These calculated values have been blurred a little, so none is exact

{"compound": "wurtzite GaN", "space_group": "P6₃mc, No. 186", "system": "tin-vacancy pair (Sn_Ga–V_N)", "method": "approximate HSE", "E_bind ((Sn_Ga-V_N)⁺ formed from Sn_Ga⁺ + V_N⁰, positive means attraction) [eV]": 0.96}
{"compound": "α-Al₂O₃", "system": "nitrogen-vacancy pair (N_O–V_Al)", "method": "approximate HSE", "remark": "N_O–v_Al(+2) can rearrange into a lower defect; N_O–v_Al can rearrange into a lower defect; v_Al can rearrange into a lower defect", "E_bind ((N_O-V_Al)²⁺ formed from N_O²⁺ + V_Al⁰, positive means attraction) [eV]": 5.55}
{"compound": "baddeleyite-type HfO₂", "system": "silicon-copper pair (Si_Hf–Cuᵢ)", "method": "approximate HSE", "E_bind ((Si_Hf-Cuᵢ)⁰ formed from Si_Hf⁻ + Cuᵢ⁺, positive means attraction) [eV]": 1.25}
{"compound": "4H-SiC", "space_group": "P63mc", "system": "F on C's site next to Ga on Si's site", "method": "approximate HSE", "E_bind (Fermi energy at the conduction band edge, positive means attraction) [eV]": 1.34}
{"compound": "alpha-quartz SiO2", "space_group": "P3221", "system": "Mg on Si's site next to a vacancy of O", "method": "approximate HSE", "donor level (+/0) above Ev [eV]": 1.21}
{"compound": "bixbyite In2O3", "space_group": "Ia-3", "system": "C on O's site next to C on O's site", "method": "approximate HSE", "remark": "a level of C_O–C_O may be missing", "E_bind (Fermi energy at the conduction band edge, positive means attraction) [eV]": 5.48}
{"compound": "monoclinic HfO₄Zr", "space_group": "Pc, No. 7", "system": "gallium-yttrium pair (Ga_Hf–Y_Zr), ordered alloy phase", "method": "approximate HSE", "E_bind ((Ga_Hf-Y_Zr)⁰ formed from Ga_Hf⁰ + Y_Zr⁰, positive means attraction) [eV]": 1.54}
{"compound": "diamond cubic Si", "space_group": "Fd-3m", "system": "C on Si's site next to N on Si's site", "method": "approximate HSE", "E_bind ((C_Si-N_Si)⁰ formed from C_Si⁰ + N_Si⁰, positive means attraction) [eV]": 0.4}